Estimated by a model fitted to DFT

| Crystal | Symmetry | System | Functional | Result |
|---|---|---|---|---|
| beta-Si3N4 | P63/m | Y on Si's site next to interstitial O | ML-estimated DFT-HSE06 | binding energy of the complex (positive means attraction) for Y_{Si}⁰ + Oᵢ⁰ ⇌ (Y_{Si}–Oᵢ)⁰ 1.24 eV |
| wurtzite GaN | - | F incorporated on the N sublattice neighboring Ti incorporated on the Ga sublattice (FN–TiGa) | surrogate DFT-HSE06 | binding energy of the complex (positive means attraction) for Fermi energy at mid-gap -0.96 eV |
| h-BN | P63/mmc | Ge on B's site next to Re on B's site | surrogate DFT-HSE06 | binding energy of the complex (positive means attraction) for neutral defects 1.67 eV |
| m-HfO₂ | - | La incorporated on the Hf sublattice neighboring an O interstitial (La_{Hf}–Oᵢ) | estimated DFT-HSE06 | binding energy of the complex (positive means attraction) for neutral defects 1.09 eV |
| cubic GaSb | - | Na incorporated on the Ga sublattice neighboring a H interstitial (Na_{Ga}–Hᵢ) | estimated DFT-HSE06 | binding energy of the complex (positive means attraction) for Fermi energy at the valence band edge 0.81 eV |
| c-In₂O₃ | - | Ga incorporated on the In sublattice neighboring a Fe interstitial (Ga_{In}–Feᵢ) | ML-DFT-HSE06 | binding energy of the complex (positive means attraction) for Ga_{In}⁰ + Feᵢ⁺¹ ⇌ (Ga_{In}–Feᵢ)⁺¹ 0.32 eV |
| 2H-WS₂ | P6₃/mmc, no. 194 | C incorporated on the S sublattice neighboring P incorporated on the S sublattice (CS–PS) | ML-DFT-HSE06 | binding energy of the complex (positive means attraction) for C_{S}⁻¹ + P_{S}⁻¹ ⇌ (C_{S}–P_{S})⁻² -0.18 eV |
| bromellite (BeO) | - | Lu incorporated on the Be sublattice neighboring Zr incorporated on the Be sublattice (LuBe–ZrBe) | ML-estimated DFT-HSE06 | binding energy of the complex (positive means attraction) for neutral defects 1.96 eV |
| rutile GeO₂ | P4₂/mnm, no. 136 | Fe incorporated on the Ge sublattice neighboring Sb incorporated on the Ge sublattice (FeGe–SbGe) | ML-DFT-HSE06 | binding energy of the complex (positive means attraction) for neutral defects 2.91 eV |
| diamond cubic Si | Fd-3m | Se on Si's site next to interstitial Cu | ML-DFT-HSE06 | binding energy of the complex (positive means attraction) for neutral defects 0.78 eV |
| zircon-type HfSiO₄ | - | Se incorporated on the O sublattice neighboring Y incorporated on the Si sublattice (SeO–YSi) | estimated DFT-HSE06 | binding energy of the complex (positive means attraction) for Se_{O}⁺⁴ + Y_{Si}⁺¹ ⇌ (Se_{O}–Y_{Si})⁺⁵ 3.08 eV |
| alpha-Al₂O₃ | - | Mg incorporated on the Al sublattice neighboring Mg incorporated on the Al sublattice (MgAl–MgAl) | estimated DFT-HSE06 | binding energy of the complex (positive means attraction) for Mg_{Al}⁰ + Mg_{Al}⁰ ⇌ (Mg_{Al}–Mg_{Al})⁰ 0.46 eV |
| cubic CaF₂ | Fm3̄m, no. 225 | C incorporated on the F sublattice neighboring a N interstitial (C_{F}–Nᵢ) | estimated DFT-HSE06 | binding energy of the complex (positive means attraction) for C_{F}⁺¹ + Nᵢ⁻¹ ⇌ (C_{F}–Nᵢ)⁰ 3.25 eV |
| cubic diamond (C) | - | Li interstitial neighboring a Li interstitial (Liᵢ–Liᵢ) | ML-estimated DFT-HSE06 | binding energy of the complex (positive means attraction) for Fermi energy at the conduction band edge 2.64 eV |
| diamond-cubic Ge | - | Ge interstitial neighboring a Ni interstitial (Geᵢ–Niᵢ) | ML-predicted DFT-HSE06 | binding energy of the complex (positive means attraction) for Fermi energy at the valence band edge 0.3 eV |
| β-Ga2O3 | C2/m | Cd on Ga's site next to interstitial K | estimated DFT-HSE06 | binding energy of the complex (positive means attraction) for Cd_{Ga}⁰ + Kᵢ⁺¹ ⇌ (Cd_{Ga}–Kᵢ)⁺¹ 0.27 eV |
| zinc-blende CdTe | F-43m | N on Te's site next to Sc on Cd's site | surrogate DFT-HSE06 | binding energy of the complex (positive means attraction) for Fermi energy at mid-gap 0.54 eV |
| tetragonal SrTiO₃ | I4/mcm, no. 140 | Zr incorporated on the Sr sublattice neighboring a vacant O site (ZrSr–VO) | ML-estimated DFT-HSE06 | binding energy of the complex (positive means attraction) for Zr_{Sr}⁰ + Va_{O}⁺² ⇌ (Zr_{Sr}–Va_{O})⁺² 0.1 eV |
| monoclinic HfZrO₄ | Pc, no. 7 | Al incorporated on the Zr sublattice neighboring As incorporated on the O sublattice (AlZr–AsO), ordered mixed crystal | ML-DFT-HSE06 | binding energy of the complex (positive means attraction) for Fermi energy at mid-gap 0.78 eV |
| 3C-SiC | F-43m | As on Si's site next to B on Si's site | ML-DFT-HSE06 | binding energy of the complex (positive means attraction) for Fermi energy at the conduction band edge 0.53 eV |
| zincblende InP | - | O incorporated on the P sublattice neighboring Re incorporated on the In sublattice (OP–ReIn) | ML-estimated DFT-HSE06 | binding energy of the complex (positive means attraction) for O_{P}⁺¹ + Re_{In}⁺² ⇌ (O_{P}–Re_{In})⁺³ -0.53 eV |
| 2H-AlN | - | Cl incorporated on the N sublattice neighboring Fe incorporated on the Al sublattice (ClN–FeAl) | surrogate DFT-HSE06 | binding energy of the complex (positive means attraction) for Cl_{N}⁺² + Fe_{Al}⁰ ⇌ (Cl_{N}–Fe_{Al})⁺² 0.23 eV |
| baddeleyite (ZrO₂) | - | Zr antisite on the O site neighboring a F interstitial (Zr_{O}–Fᵢ) | surrogate DFT-HSE06 | binding energy of the complex (positive means attraction) for Zr_{O}⁻² + Fᵢ⁻¹ ⇌ (Zr_{O}–Fᵢ)⁻³ 0.56 eV |
| B4 ZnO | - | Ta incorporated on the Zn sublattice neighboring a vacant Zn site (TaZn–VZn) | surrogate DFT-HSE06 | binding energy of the complex (positive means attraction) for Ta_{Zn}⁺³ + Va_{Zn}⁻² ⇌ (Ta_{Zn}–Va_{Zn})⁺¹ 3.2 eV |
| sinoite (Si₂N₂O) | - | Ge incorporated on the Si sublattice neighboring a vacant N site (GeSi–VN) | ML-estimated DFT-HSE06 | binding energy of the complex (positive means attraction) for Ge_{Si}⁰ + Va_{N}⁻¹ ⇌ (Ge_{Si}–Va_{N})⁻¹ 1.59 eV |
| zincblende GaAs | - | As antisite on the Ga site neighboring a Li interstitial (As_{Ga}–Liᵢ) | ML-predicted DFT-HSE06 | binding energy of the complex (positive means attraction) for Fermi energy at mid-gap 0.14 eV |
| monoclinic InGaZnO₄ | P2/m, no. 10 | Ge incorporated on the Ga sublattice neighboring Ti incorporated on the In sublattice (GeGa–TiIn), ordered mixed crystal | ML-predicted DFT-HSE06 | binding energy of the complex (positive means attraction) for Ge_{Ga}⁺¹ + Ti_{In}⁺¹ ⇌ (Ge_{Ga}–Ti_{In})⁺² -0.27 eV |
| cubic MgO | Fm3̄m, no. 225 | Zr incorporated on the Mg sublattice neighboring a Li interstitial (Zr_{Mg}–Liᵢ) | surrogate DFT-HSE06 | binding energy of the complex (positive means attraction) for Fermi energy at mid-gap -0.87 eV |
| anatase (TiO₂) | - | Li incorporated on the Ti sublattice neighboring a Ti interstitial (Li_{Ti}–Tiᵢ) | estimated DFT-HSE06 | binding energy of the complex (positive means attraction) for Li_{Ti}⁻¹ + Tiᵢ⁺⁴ ⇌ (Li_{Ti}–Tiᵢ)⁺³ 1.46 eV |
| zircon (ZrSiO₄) | - | Sr incorporated on the Si sublattice neighboring Te incorporated on the O sublattice (SrSi–TeO) | estimated DFT-HSE06 | binding energy of the complex (positive means attraction) for Sr_{Si}⁰ + Te_{O}⁺² ⇌ (Sr_{Si}–Te_{O})⁺² 3.86 eV |